Si1−xGex (x = 0.3125)/InxGa1−xP (x = 0.5) heterojunction on Si0.75Ge0.25(001) by ML-HSE06 + SOC → predicted second layer's gap 1.68 eV